Estimated by a model fitted to DFT

Calculations on interstitially diffusing Cr, q = +2 in ZrO2 (monoclinic) with ML-predicted HSE06 yield a migration barrier of 2.58 eV.
Calculations on vacancy-mediated Nb_Ga (V_Ga partner) in the -1 charge state in GaN (P63mc) (wurtzite) with estimated HSE06 yield a hopping barrier for long-range diffusion of 2.7 eV.